Estimated by a model fitted to DFT

{"compound": "baddeleyite-type HfO2", "system": "Se-As pair (Se_O–As_Hf)", "method": "ML-predicted DFT-HSE06", "association energy (As_Hf^{+} + Se_O^{0} -> (As_Hf–Se_O)^{+}, energy released on pairing) [eV]": 1.46}
{"compound": "hafnium zirconium oxide HfZrO4", "space_group": "Pc", "system": "Ti-Mg pair (Ti_Zr–Mg_Zr), alloy in an ordered configuration", "method": "ML-predicted DFT-HSE06", "association energy (Mg_Zr^{2-} + Ti_Zr^{-} -> (Mg_Zr–Ti_Zr)^{3-}, energy released on pairing) [eV]": -0.22}
{"compound": "diamond-cubic Ge", "space_group": "Fd-3m", "system": "Li-P pair (Li_i–P_Ge)", "method": "estimated DFT-HSE06", "association energy (neutral defects, energy released on pairing) [eV]": 0.02}
{"compound": "indium gallium zinc oxide InGaZnO4", "space_group": "P2/m", "system": "N-Ag pair (N_O–Ag_In), alloy in an ordered configuration", "method": "ML-estimated DFT-HSE06", "association energy (neutral defects, energy released on pairing) [eV]": 1.57}
{"compound": "rutile (TiO2)", "system": "W-Mg pair (W_Ti–Mg_Ti)", "method": "ML-estimated DFT-HSE06", "association energy (Mg_Ti^{0} + W_Ti^{2+} -> (Mg_Ti–W_Ti)^{2+}, energy released on pairing) [eV]": 0.24}
{"compound": "cubic Sc2O3", "space_group": "Ia-3", "system": "Fe-Be pair (Fe_i–Be_i)", "method": "ML-predicted DFT-HSE06", "association energy (neutral defects, energy released on pairing) [eV]": 0.66}
{"compound": "bixbyite In2O3", "space_group": "Ia-3", "system": "Ga-Ag pair (Ga_O–Ag_In)", "method": "surrogate DFT-HSE06", "association energy (Ag_In^{2-} + Ga_O^{3+} -> (Ag_In–Ga_O)^{+}, energy released on pairing) [eV]": 3.48}
{"compound": "monoclinic Ga2O3", "system": "Si-Sc pair (Si_Ga–Sc_Ga)", "method": "estimated DFT-HSE06", "association energy (neutral defects, energy released on pairing) [eV]": 0.07}